Estimated by a model fitted to DFT

| Compound | Theory | W$_{sep}$ [J/m²] |
|---|---|---|
| Pm-3m VIr3(100) on P6/mmm LaGa2(0001) | estimated r2SCAN+rVV10 | 4.16 |